{"formula": "Pt3Sn (111) contact to ML ZrSe2", "xc": "ML-r²SCAN+rVV10 with HSE06 band edges", "remark": "this method failed a lab check", "n-type Schottky barrier [eV]": 0.33}
{"formula": "Pd (111) contact to ML SnO", "xc": "ML-r²SCAN+rVV10 with HSE06 band edges", "remark": "this method failed a lab check", "n-type Schottky barrier [eV]": 1.89}
{"formula": "Ti (0001) contact to ML MoS2", "xc": "ML-r²SCAN+rVV10 with HSE06 band edges", "remark": "this method failed a lab check", "n-type Schottky barrier [eV]": 0.88}
{"formula": "Cu (110) contact to ML InSe", "xc": "ML-r²SCAN+rVV10 with HSE06 band edges", "remark": "this method failed a lab check", "n-type Schottky barrier [eV]": 0.18}
{"formula": "monolayer BiOCl on NiSi2(110)", "xc": "ML-r²SCAN+rVV10 with HSE06 band edges", "remark": "this method failed a lab check", "n-type Schottky barrier [eV]": -0.07}
{"formula": "TaS2 contact to ML WSe2", "xc": "ML-r²SCAN+rVV10 with HSE06 band edges", "remark": "this method failed a lab check", "n-type Schottky barrier [eV]": 1.94}
{"formula": "IrTe2 contact to ML HfSe2", "xc": "ML-r²SCAN+rVV10 with HSE06 band edges", "remark": "this method failed a lab check", "n-type Schottky barrier [eV]": 0.30}
{"formula": "Tl (10-10) contact to ML BiOCl", "xc": "ML-r²SCAN+rVV10 with HSE06 band edges", "remark": "this method failed a lab check", "n-type Schottky barrier [eV]": -0.38}
{"formula": "Cu (111) contact to ML ZrS3", "xc": "ML-r²SCAN+rVV10 with HSE06 band edges", "remark": "this method failed a lab check", "n-type Schottky barrier [eV]": 0.15}
{"formula": "Al (111) contact to ML α-In2Se3 (octahedral In down)", "xc": "ML-r²SCAN+rVV10 with HSE06 band edges", "remark": "this method failed a lab check", "n-type Schottky barrier [eV]": -0.44}
{"formula": "monolayer α-In2Se3 (tetrahedral In down) on Ni(111)", "xc": "ML-r²SCAN+rVV10 with HSE06 band edges", "remark": "this method failed a lab check", "n-type Schottky barrier [eV]": 0.25}
{"formula": "Sn (101) contact to ML SnS2", "xc": "ML-r²SCAN+rVV10 with HSE06 band edges", "remark": "this method failed a lab check", "n-type Schottky barrier [eV]": 0.19}
{"formula": "TiC (100) contact to ML SnSe2", "xc": "ML-r²SCAN+rVV10 with HSE06 band edges", "remark": "this method failed a lab check", "n-type Schottky barrier [eV]": 0.08}
{"formula": "HfSiS contact to ML MoSe2", "xc": "ML-r²SCAN+rVV10 with HSE06 band edges", "remark": "this method failed a lab check", "n-type Schottky barrier [eV]": 0.98}
{"formula": "monolayer HfSe2 on Mo(110)", "xc": "ML-r²SCAN+rVV10 with HSE06 band edges", "remark": "this method failed a lab check", "n-type Schottky barrier [eV]": 0.22}
{"formula": "In (001) contact to ML PdSe2", "xc": "ML-r²SCAN+rVV10 with HSE06 band edges", "remark": "this method failed a lab check", "n-type Schottky barrier [eV]": 0.65}
{"formula": "Os (10-10) contact to ML phosphorene", "xc": "ML-r²SCAN+rVV10 with HSE06 band edges", "remark": "this method failed a lab check", "n-type Schottky barrier [eV]": 0.59}
{"formula": "CoSi2 (111) contact to ML PbI2", "xc": "ML-r²SCAN+rVV10 with HSE06 band edges", "remark": "this method failed a lab check", "n-type Schottky barrier [eV]": 0.74}
{"formula": "Fe (110) contact to ML arsenene", "xc": "ML-r²SCAN+rVV10 with HSE06 band edges", "remark": "this method failed a lab check", "n-type Schottky barrier [eV]": 0.79}
{"formula": "monolayer arsenene on TaC(100)", "xc": "ML-r²SCAN+rVV10 with HSE06 band edges", "remark": "this method failed a lab check", "n-type Schottky barrier [eV]": 0.29}
{"formula": "W (111) contact to ML PtTe2", "xc": "ML-r²SCAN+rVV10 with HSE06 band edges", "remark": "this method failed a lab check", "n-type Schottky barrier [eV]": 1.22}
{"formula": "monolayer MoS2 on NiSi2(111)", "xc": "ML-r²SCAN+rVV10 with HSE06 band edges", "remark": "this method failed a lab check", "n-type Schottky barrier [eV]": 0.50}
{"formula": "NiSi2 (111) contact to ML BiOI", "xc": "ML-r²SCAN+rVV10 with HSE06 band edges", "remark": "this method failed a lab check", "n-type Schottky barrier [eV]": -0.25}
{"formula": "Zn (10-10) contact to ML PtTe2", "xc": "ML-r²SCAN+rVV10 with HSE06 band edges", "remark": "this method failed a lab check", "n-type Schottky barrier [eV]": 0.70}